Task: estimate the ML-r2SCAN+rVV10 with HSE06 band edges result for lead (001) deposited on α-cristobalite-structured silica (101).
Answer: electron barrier 3.4 eV

Q: What does ML-r2SCAN+rVV10 give for Ba2RuAuN (P4/mmm)?
A: The formation energy is -0.6 eV/atom.